At the ML-r2SCAN+rVV10 level, a-Si0.45Ca0.42Al0.13O0.96N0.37 (remark: a learned potential made the glass) shows a density (d) of 2.9 g/cm^3.